{"formula": "Zn3(BO3)(AsO4)", "sg": "Cm", "xc": "ML-r²SCAN", "highest shear-mode piezoelectric charge coefficient [pC/N]": 21.3}
{"formula": "HgAuP", "sg": "I212121", "xc": "ML-r²SCAN", "highest shear-mode piezoelectric charge coefficient [pC/N]": 11.3}
{"formula": "YNB2O6", "sg": "Imm2", "xc": "ML-r²SCAN", "highest shear-mode piezoelectric charge coefficient [pC/N]": 11.4}
{"formula": "SrCo(CO3)F2", "sg": "P2", "xc": "ML-r2SCAN+U and HSE06", "highest shear-mode piezoelectric charge coefficient [pC/N]": 9.7}
{"formula": "IrSi3P2", "sg": "P1", "xc": "ML-r²SCAN", "highest shear-mode piezoelectric charge coefficient [pC/N]": 1.22}
{"formula": "ZnSiON", "sg": "Pca21", "xc": "ML-r2SCAN+U and HSE06", "highest shear-mode piezoelectric charge coefficient [pC/N]": 6.8}
{"formula": "LaY3Se4F4", "sg": "P-4m2", "xc": "ML-r²SCAN", "highest shear-mode piezoelectric charge coefficient [pC/N]": 5.6}
{"formula": "ZnAlSeN", "sg": "Pmc21", "xc": "ML-r²SCAN", "highest shear-mode piezoelectric charge coefficient [pC/N]": 4.0}
{"formula": "Mg8Cd14Ni7Se29", "sg": "Cc", "xc": "ML-r2SCAN+rVV10 and r2SCAN", "highest shear-mode piezoelectric charge coefficient [pC/N]": 10.1}
{"formula": "Ra5OSe4", "sg": "I4", "xc": "ML-r2SCAN+rVV10 and r2SCAN", "highest shear-mode piezoelectric charge coefficient [pC/N]": 9.0}
{"formula": "BaSrNi2Pt2S6", "sg": "P41212", "xc": "ML-r²SCAN", "highest shear-mode piezoelectric charge coefficient [pC/N]": 1.71}
{"formula": "Ge2SnSe2S", "sg": "Cmc21", "xc": "ML-r2SCAN+rVV10 and r2SCAN", "highest shear-mode piezoelectric charge coefficient [pC/N]": 22.5}
{"formula": "RaSi7P10", "sg": "P1", "xc": "ML-r²SCAN", "highest shear-mode piezoelectric charge coefficient [pC/N]": 5.6}
{"formula": "SrLaAsO", "sg": "R3m", "xc": "ML-r2SCAN+rVV10 and r2SCAN", "highest shear-mode piezoelectric charge coefficient [pC/N]": 18.5}
{"formula": "CsRbNb2Ge3C3O18", "sg": "P-6c2", "xc": "ML-r²SCAN", "highest shear-mode piezoelectric charge coefficient [pC/N]": 2.12}
{"formula": "BaMg3Mn4O12", "sg": "P-6m2", "xc": "ML-r2SCAN+U and HSE06", "highest shear-mode piezoelectric charge coefficient [pC/N]": 2.12}